Surrogate-model predictions for known or invented materials (not simulated directly).

Q: What does ML-r2SCAN with HSE06's shift give for amorphous Cu65Nb19Mg16 oxide (remark: a learned potential made the glass; this method failed a lab check)?
A: The predicted Tauc gap is 3.7 eV.

Q: What does ML-r2SCAN+rVV10 give for monolayer ZrSe2 on PdBi2?
A: The unrelaxed work of separation is 0.5 J/m².

Q: What does ML-r2SCAN+rVV10 give for SrLa₆ZnS₈ (Immm)?
A: The formation energy is -2.3 eV per atom.

Task: estimate the ML-r²SCAN result for KYP₂O₇·2H₂O (P2₁/c).
Answer: bulk modulus 43 GPa

Q: What does ML-r2SCAN+rVV10 give for Sr₂SiTe₂S₂ (P2₁/m)?
A: The hole mass is 0.5 m_e.

Q: What does ML-r²SCAN give for C10H6CrO5 (C2221) (temperature: 300)?
A: The mean lattice thermal conductivity with one isotope of each element at 300 K by the Boltzmann equation in r2SCAN is 1.1 W/(m K).

Task: estimate the ML-HSE06+SOC result for the interface of Al₀.₂₅Ga₀.₇₅As with ZnS₀.₃₁₂₅Se₀.₆₈₇₅, (001) orientation, at the in-plane lattice constant of GaAs (remark: this method failed a lab check).
Answer: hole barrier from the first layer into the second 0.9 eV

Q: What does ML-r2SCAN with HSE06 band edges give for an indium bismuthide/diamond (110) Schottky contact (remark: this method failed a lab check)?
A: The electron barrier is 4.1 eV.